AcGe3(102) slab (space group Pmmn, no. 59); ML-DFT (r2SCAN); vacuum work function 3.6 eV
Pd3CuAl(311) slab (space group Cmmm, no. 65); ML-DFT (r2SCAN); vacuum work function 4.8 eV
Sc3Sn(20-21) slab (space group P6_3/mmc, no. 194); ML-DFT (r2SCAN); vacuum work function 3.6 eV
Nb2Cr2C3(101) slab (space group C2/m, no. 12); ML-DFT-PBEsol; vacuum work function 4.1 eV